Output of a DFT surrogate for materials that may not exist.

ML-r2SCAN+rVV10 run on C₅H₁₂BrInS in P2₁/c finished: mean electron effective mass = 1.2 electron masses
ML-DFT (r2SCAN) run on SrHfTi₂O₇ in I4̄m2 finished: mean electron effective mass = 0.8 electron masses
ML-DFT (r2SCAN) run on CsTa2PtO5F4 in R32 finished: mean electron effective mass = 2.5 electron masses
ML-r2SCAN+rVV10 run on C₉H₁₃N₃O₄ in P1̄ finished: mean electron effective mass = 7 electron masses
ML-DFT (r2SCAN) run on CsK3In4Mo8O32 in R32 finished: mean electron effective mass = 8 electron masses
ML-DFT (r2SCAN) run on RbNa3H16F4 in P21/c finished: mean electron effective mass = 1.2 electron masses
ML-DFT (r2SCAN) run on Li₄Ba₃Hf₂N₆ in C2/m finished: mean electron effective mass = 0.9 electron masses
ML-HSE06 with spin-orbit coupling where it matters run on Zn3InSbSe3 in Pmmm, carriers: both finished: mean electron effective mass = 0.12 electron masses
ML-r2SCAN+rVV10 run on Rb16Y7Bi7SbRhSe32 in P63/mmc finished: mean electron effective mass = 1.0 electron masses
ML-r2SCAN, without spin-orbit coupling, over all directions run on Al₂CS in P4̄m2 finished: mean electron effective mass = 0.26 electron masses
ML-DFT (r2SCAN) run on RaPtSO₆ in P312 finished: mean electron effective mass = 1.8 electron masses
ML-DFT (r2SCAN) run on SrZn₃GeN₄ in Cmc2₁ finished: mean electron effective mass = 0.20 electron masses